Calculated results with some random noise added

crystal; system; functional; result
SiC; O in interstitial configuration with charge -2, 4H; approximate r2SCAN; long-range migration barrier (within the (0 0 1) plane) 2.5 eV
wurtzite AlN; Mg_Al-V_N complex; approximate HSE06; ε(-1/-2) − E_V 5.01 eV